Machine-learning estimates, not calculations

Compound & Theory & Remark & W$_{sep}$ [J m⁻²] \\
\hline
Pnnm CrB4(101) on P63/mmc Tb(10-10) & ML-estimated r2SCAN+rVV10 & - & 3.8 \\
film of RuO$_2$(110) on KAlF$_4$(001) & ML-estimated r2SCAN+rVV10 & this method failed a lab check: work of separation & 0.2 \\
Fd-3m YNi2(110) on Pnnm FeP2(010) & ML-estimated r2SCAN+rVV10 & this method failed a lab check: work of separation & 3.5 \\
film of Pd(110) on Pt$_3$Si(10$\bar{1}$) & ML-estimated r2SCAN+rVV10 & - & 3.7 \\
film of IrO$_2$(101) on Cu$_3$Sn(001) & ML-estimated r2SCAN+rVV10 & - & 2 \\
Fm-3m Rh(100) on Pm-3m TbZn(110) & ML-estimated r2SCAN+rVV10 & - & 4.5 \\
film of SiC(111)B [F$\bar{4}$3m] on ZrS$_2$(0001) & ML-estimated r2SCAN+rVV10 & - & 0.7 \\
film of A15 W(110) on Ta$_2$N(10$\bar{1}$0) & ML-estimated r2SCAN+rVV10 & - & 4.7 \\
film of Gd$_2$BiO$_2$(001) on LaP(100) & ML-estimated r2SCAN+rVV10 & this method failed a lab check: work of separation & 1.6 \\
film of YRh$_2$(111) on Y$_2$C(0001) & ML-estimated r2SCAN+rVV10 & - & 2.4 \\
Cd(0001) on LiGaO$_2$(010) & ML-estimated r2SCAN+rVV10 & this method failed a lab check: a work of adhesion's change between two substrates & 0.7 \\
film of tetragonal YSi$_2$(001) on NiSi$_2$(110) & ML-estimated r2SCAN+rVV10 & - & 1.6 \\
CuZn(110) on HfSi$_2$(101) & ML-estimated r2SCAN+rVV10 & this method has passed no lab check, and failed one on pairs that react & 2.5 \\
film of Zr$_3$AlN(001) on TiO$_2$(110) [P4$_2$/mnm] & ML-estimated r2SCAN+rVV10 & this method failed a lab check: work of separation & 2.5 \\
film of PtO$_2$(010) on YPO$_4$(100) & ML-estimated r2SCAN+rVV10 & - & 0.4 \\
Im-3m Li(111) on P63/mmc Li3P(10-10) & ML-estimated r2SCAN+rVV10 & this method failed a lab check: work of separation & 0.8 \\
film of TaN(10$\bar{1}$0) [P$\bar{6}$m2] on YCuS$_2$(100) & ML-estimated r2SCAN+rVV10 & this method failed a lab check: work of separation & 0.3 \\
film of AlInP$_2$(112) [zincblende (110)] on MoO$_3$(100) & ML-estimated r2SCAN+rVV10 & - & 0.6 \\
film of MnPd(110) on VB$_2$(10$\bar{1}$2) & ML-estimated r2SCAN+rVV10 & - & 3.7 \\
film of MgTe$_2$(110) on BeTe(110) & ML-estimated r2SCAN+rVV10 & - & 0.4 \\
Cu(001) on HfC(110) & ML-estimated r2SCAN+rVV10 & this method has passed no lab check, and failed one on pairs that react & 3.6 \\
film of BiTaO$_4$(010) on ZnGa$_2$O$_4$(111) & ML-estimated r2SCAN+rVV10 & - & 2 \\
Pm-3m ScPd3(100) on Ccce AuSn4(010) & ML-estimated r2SCAN+rVV10 & - & 2.7 \\
film of Pd$_3$B(110) on MgCu$_2$(100) & ML-estimated r2SCAN+rVV10 & - & 3.4 \\